Approximate values: calculated results with some random noise added.

Method: approximate r2SCAN meta-GGA; property: single-vacancy formation energy; structure: vacancy-assisted diffusion of substitutional Pd on Nb sites in bcc Nb (Im-3m); value: about 2.73 eV.
The band offset CBM(second layer) − CBM(first layer) obtained with approximate HSE06 + SOC for the interface of AlP with In0.0625Al0.8125Ga0.125P grown on AlP(001) is about 0.1 eV.
Applied to interstitial Cu at the Si0.5Ge0.5/Ge(001) interface (at a coverage of 1.55 × 10¹⁴ atoms cm⁻²) (remark: another sort of site lies lower; the alloy is an ordered stand-in), approximate HSE06 hybrid DFT gives the partition energy in Si0.5Ge0.5 relative to Ge as about -0.4 eV.
At the approximate HSE06 hybrid DFT level, the double donor level (2+/1+) below E_c for S_O-Ga_Si in α-quartz O2Si is 5.90 eV.
We report the approximate HSE06 hybrid DFT segregation energy from bulk AlN for iron sitting on aluminum or gallium sites where the AlN layer meets the underlying GaN(0001) (at a coverage of 2.85 × 10¹⁴ atoms cm⁻²) as about -0.01 eV.
Based on approximate r2SCAN meta-GGA, the activation barrier for migration along the (1 0 0) plane (upper bound) for Zr migration by the vacancy mechanism in Al2O3 (C2/m, θ-phase, on Al's site, paired with a vacancy of Al, charge -2) is estimated at about 2.88 eV.
